crystal; space group; functional; remark; result
Li3Ni2CoO6; Cmmm; ML-r²SCAN, quasi-harmonic to first order; -; mean linear thermal expansion at 300 K by r2SCAN 13.4 10⁻⁶/K
film of Cd on amorphous Al2O3; -; ML-r2SCAN; a learned potential made the glass; unrelaxed work of separation 0.45 J/m²